A fitted model's guesses for possibly hypothetical materials (not calculations).

With ML-r2SCAN+rVV10 shifted to the HSE06 gap, we obtain for C24H24N2O2 (P-1) a long-wavelength Δn of 0.4.

With ML-r2SCAN+U+rVV10 shifted to the HSE06 gap, we obtain for tetragonal TlAgCoF4 (I-4) a long-wavelength Δn of 0.04.

Calculations on monoclinic As4(C2S6)3 (P21/c) with ML-r2SCAN+rVV10 shifted to the HSE06 gap yield a long-wavelength Δn of 0.4.

Calculations on monoclinic neodymium phosphate (P21/c) with ML-r2SCAN shifted to the HSE06 gap yield a long-wavelength Δn of 0.05.

Calculations on triclinic Nb2FeBe3(PO4)6 (P-1) with ML-r2SCAN+U shifted to the HSE06 gap yield a long-wavelength Δn of 0.04.

Calculations on Li2LuSiN3 (C2/m) with ML-r2SCAN shifted to the HSE06 gap yield a long-wavelength Δn of 0.09.

Calculations on triclinic AgCrO3 (P-1) with ML-r2SCAN+U shifted to the HSE06 gap yield a long-wavelength Δn of 0.5.

With ML-r2SCAN shifted to the HSE06 gap, we obtain for trigonal Y6MgGe2Te14 (P3) a long-wavelength Δn of 0.03.

Calculations on triclinic Rb3Na3Ca4Zr14Ti3O41 (P-1) with ML-r2SCAN shifted to the HSE06 gap yield a long-wavelength Δn of 0.06.

Calculations on C15H19ClN2OS (P-1) with ML-r2SCAN+rVV10 shifted to the HSE06 gap yield a long-wavelength Δn of 0.26.

With ML-r2SCAN+rVV10 shifted to the HSE06 gap, we obtain for orthorhombic Ra2OS (Cmc21) a long-wavelength Δn of 0.03.

Calculations on monoclinic IrSbS (P21/c) with ML-r2SCAN shifted to the HSE06 gap yield a long-wavelength Δn of 0.08.